Approximate values from a learned model for possibly hypothetical materials (not calculations)

We ran ML-r2SCAN+rVV10 with HSE06 band edges on the ThN(100) [Fm3̄m]/ZrOS(100) [P2₁3] contact (remark: this method failed a lab check) and found that its n-type SBH is 0.56 eV.